ML-r2SCAN meta-GGA predicts that Ta<sub>6</sub>PdSn<sub>2</sub> [P-62m, no. 189] has a shear modulus of 64 GPa. ML-r²SCAN with hybrid band edges predicts that a-Hf<sub>0.8</sub>Ca<sub>0.2</sub>O<sub>1.8</sub> on a Si substrate (remark: a learned potential made the glass; this method failed a lab check) has an electron barrier of 1.65 eV. ML-GGA-PBEsol gives the TiTc<sub>2</sub>(10-12) surface [P6<sub>3</sub>/mmc, no. 194] a work function of 4.25 eV. ML-r²SCAN+rVV10 gives Ga5Sb4P [Cc] an energy of formation of -0.24 eV per atom. ML-HSE06 hybrid DFT predicts that amorphous Mg54Si46 oxynitride with 12% N (remark: a learned potential made the glass) has a predicted gap with tail states of 4.49 eV. ML-r2SCAN meta-GGA gives SrP6N12H4 [Fmm2] a hole mass of 3.8 m_e. ML-r²SCAN+rVV10 gives CdIn2Te4 [I-42m] (at 300 K) an isotopically pure lattice thermal conductivity of 3.15 W/(m K). ML-r2SCAN meta-GGA predicts that the Li<sub>2</sub>Zr<sub>7</sub>N<sub>10</sub>(0 1 0) surface [C2/m, no. 12] has a surface energy of 1.39 J/m². an ML model of a learned potential predicts that Ti<sub>0.59</sub>Si<sub>0.17</sub>Al<sub>0.15</sub>Ta<sub>0.09</sub>O<sub>1.97</sub> glass has a density of 4.03 g/cm³. ML-r2SCAN meta-GGA predicts that Cd2Ta5O9 [P4/mmm] has a plasma frequency of 3.20 eV. ML-r2SCAN meta-GGA predicts that Ir in dilute solid solution in Al [I4<sub>1</sub>/amd, no. 141] has a heat of solution from its element of -2.26 eV. ML-r2SCAN meta-GGA predicts that La<sub>2</sub>Rh<sub>4</sub>PtB<sub>4</sub> [Fmmm, no. 69] has a shear modulus of 91 GPa.